Sr2CoPt4Sn3 (space group P-4m2) by ML-r²SCAN → states at Fermi level with spin-orbit coupling 0.470 per eV per atom